crystal  space group  system  method  remark  result
CCdN2PU2Zn  Pmm2  -  ML-DFT (r2SCAN)  -  heat of formation -0.82 eV/atom
a-TaLuAs (atomic ratio Ta:Lu:As = 51:20:29)  -  -  ML-r2SCAN+rVV10  a learned potential made the glass  per-atom formation energy -0.47 eV/atom
W (110)/MgB-terminated MgB2 (10−14) stack  -  -  ML-r2SCAN+rVV10  this method failed a lab check  work of interfacial separation per unit area 3.60 J/m2
MgO6OsSr3  R-3c  at 300 K  ML-DFT (r2SCAN)  -  lattice contribution to thermal conductivity in the isotopically pure limit 4.4 W/(m·K)
AlCuP2S6  P21/c  -  ML-hybrid DFT (HSE06)  -  predicted VBM–CBM gap 3.27 eV
AlK5O22W6  C2  -  ML-hybrid DFT (HSE06)  -  predicted VBM–CBM gap 5.20 eV
O9P2Sn4(001)  I-42m  -  ML-DFT (r2SCAN)  -  ionization energy 5.67 eV
junction between Na0.5K0.5SbO3 and BaTiO3 grown on NdGaO3(001)  -  -  an ML model of a dielectric-dependent hybrid + SOC  this method failed a lab check  VBO (K0.5Na0.5SbO3 relative to BaTiO3) -1.10 eV